Task: estimate the ML-r²SCAN result for AlCo<sub>4</sub>Ta<sub>3</sub>Ge<sub>4</sub> in R-3.
Answer: shear modulus μ 95 GPa